Compound; Space group; Theory; Remark; Highest phonon wavenumber at q = 0 (without LO–TO splitting) [cm⁻¹]
CaCsBrCl4; Pnma, orthorhombic; ML-HSEsol; without LO-TO splitting; 305
Mn13Al4Sb2Ir2O28; C2/m, monoclinic; ML-r²SCAN+U; without LO-TO splitting; 759